rhombohedral Be2Ag2FrF7 (R32) was studied in ML-r2SCAN, where its estimated energy band gap equals 2.92 eV.
Within ML-r2SCAN+rVV10, monolayer MoSSe (S side down) on Pb(100) is found to have an energy per unit area to separate the interface into unrelaxed slabs of 0.42 J m-2.
Within ML-r2SCAN, monoclinic Be2RuSrB2 (Cm) is found to have an estimated energy band gap of 0.00 eV.
a HfW2/SiGe (110) Schottky contact was studied in ML-r2SCAN, where its interfacial energy per unit area (γ_int) equals 0.39 J m-2.